These calculated values have been blurred a little, so none is exact.

The metastable transition level below conduction band (-1/-2) obtained with approximate HSE06 for the Mg-Mg pair (MgAl–MgAl) in rhombohedral perovskite LAO is about 5.0 eV.
In approximate HSE06, the metastable transition level below conduction band (-1/-2) associated with the Si-H pair (Si_Hf–H_i) in tetragonal hafnium orthosilicate (HfSiO4) (I41/amd) is about 0.1 eV.
The value we adopt for the approximate HSE06 metastable transition level below conduction band (0/-1) of the Cl-Sr pair (ClO–SrZr) in monoclinic zirconium dioxide is about 4.50 eV.
Applied to the P-P pair (PC–PC) in cubic diamond (carbon), approximate HSE06 gives the metastable transition level below conduction band (+2/+1) as about 2.19 eV.
